# A fitted model's guesses (not simulated directly)

With ML-DD-r2SCANH with spin-orbit coupling, we obtain for SnCsRbO3 (space group P21/m, no. 11) an estimated band gap of 5.60 eV. With ML-DFT-HSE06, we obtain for GaPSe4 (space group P-42c, no. 112) an estimated band gap of 2.27 eV. With ML-DFT-HSE06, we obtain for PaCoPbO6 (space group P312, no. 149) an estimated band gap of 2.64 eV. Calculations on SPa4O10 (space group I4/m, no. 87) with ML-DFT-HSE06 yield an estimated band gap of 1.87 eV. With ML-GW (G₀W₀@r2SCAN), we obtain for K4As7PPb2O24 (space group Cm, no. 8) an estimated band gap of 5.78 eV. With ML-DFT-HSE06, we obtain for RuK2ONBr5 (space group Pnma, no. 62) an estimated band gap of 2.99 eV. Calculations on WHg2Cd2S6N2 (space group P-1, no. 2) with ML-HSE06+D3 yield an estimated band gap of 2.21 eV. With an ML model of an optimally tuned hybrid, we obtain for scandium pyrogermanate (space group Fd-3m, no. 227) an estimated band gap of 6.32 eV. With ML-DFT-HSE06, we obtain for Ag3GaIn2CaBa2Se9 (space group Cmcm, no. 63) an estimated band gap of 1.42 eV. With ML-DFT-HSE06, we obtain for RuCo8As7F48 (space group R-3, no. 148) an estimated band gap of 2.74 eV. With ML-DFT-HSE06, we obtain for TlH2F3 (space group C2/c) an estimated band gap of 5.99 eV. Calculations on Bi3Nb5Sb2O25 (space group C2/c, no. 15) with ML-DFT-HSE06 yield an estimated band gap of 2.44 eV. With ML-GW (G₀W₀@r2SCAN), we obtain for Zr4Be3N6 (space group P-3m1, no. 164) an estimated band gap of 0.67 eV. With ML-DFT-HSE06, we obtain for CdAg2GeO4 (space group Pmn21, no. 31) an estimated band gap of 1.22 eV. With ML-GW (G₀W₀@r2SCAN), we obtain for Be2ZnSe3 (space group Cc, no. 9) an estimated band gap of 4.21 eV. With ML-DFT-HSE06, we obtain for LiZn2GaO4 (space group P41) an estimated band gap of 3.62 eV. Calculations on NiThI6 (space group P-31m) with ML-DFT-HSE06 yield an estimated band gap of 2.74 eV. Calculations on Al2MnSe2Br6 (space group C2/m, no. 12) with ML-DFT-HSE06 yield an estimated band gap of 1.15 eV. Calculations on In12ScLa3 (space group P4/mmm, no. 123) with ML-DFT-HSE06 yield an estimated band gap of 0.00 eV. With ML-DFT-HSE06, we obtain for K2In2Bi2O7 (space group P-3m1) an estimated band gap of 3.66 eV. Calculations on TlNpS3 (space group Pnma, no. 62) with ML-DFT-HSE06 yield an estimated band gap of 0.74 eV. Calculations on CsNbS6 (space group Cc) with ML-DFT-HSE06 yield an estimated band gap of 2.62 eV. With ML-DFT-HSE06, we obtain for Bi3InTi2Zr6 (space group C2/m, no. 12) an estimated band gap of 0.00 eV. Calculations on AuV2Cl10F (space group P41212, no. 92) with ML-DFT-HSE06 yield an estimated band gap of 1.89 eV. Calculations on Ga3MgGeN5 (space group P21/c, no. 14) with ML-DFT-HSE06 yield an estimated band gap of 3.10 eV. With ML-DFT-HSE06, we obtain for Li2PtI6O18 (space group P3, no. 143) an estimated band gap of 3.58 eV. Calculations on C20H24Os2O6S2 (space group P-1, no. 2) with ML-DFT-HSE06 yield an estimated band gap of 3.75 eV. Calculations on AgTe2F9 (space group P-1) with an ML model of an optimally tuned hybrid yield an estimated band gap of 7.34 eV. Calculations on Mo6AlCd4LiS6 (space group Cmc21, no. 36) with ML-DFT-HSE06 yield an estimated band gap of 0.00 eV. With an ML model of an optimally tuned hybrid with spin-orbit coupling, we obtain for Ba2YTaO6 (space group P3) an estimated band gap of 5.86 eV. With ML-DFT-HSE06, we obtain for AgCd3Tl3Ti2Se9 (space group P1, no. 1) an estimated band gap of 2.26 eV. With ML-DFT-HSE06, we obtain for Rb8O3Br2 (space group C2/m, no. 12) an estimated band gap of 1.82 eV.